# Predictions of a model fitted to DFT for materials that may not exist (not first-principles results)

We ran ML-r2SCAN on HfPd₂Ge (space group I4/mcm, No. 140) and found that its ΔE_f is -0.65 eV/atom.

When NaH₄I (space group Immm, No. 71) is calculated with ML-r2SCAN+rVV10, the ΔE_f is -0.40 eV/atom.

When Al₆Cu₆La (space group Immm, No. 71) is calculated with ML-r2SCAN, the ΔE_f is -0.33 eV/atom.

We ran ML-r2SCAN+rVV10 on LiSi₃N₄ (space group Pbca, No. 61) and found that its ΔE_f is -1.29 eV/atom.